Surrogate-model predictions

Task: estimate the surrogate r2SCAN result for the +1 state of In interstitial in 4H-SiC.
Answer: kinetic barrier to long-range diffusion 2.23 eV

Task: estimate the ML-r2SCAN result for C migration by the interstitial mechanism in ZrO2 (P21/c) (monoclinic, charge 0).
Answer: migration energy 2.18 eV

Task: estimate the ML-estimated r2SCAN result for the P interstitial with charge +1 in AlAs (F-43m) (zinc-blende).
Answer: diffusion barrier 0.84 eV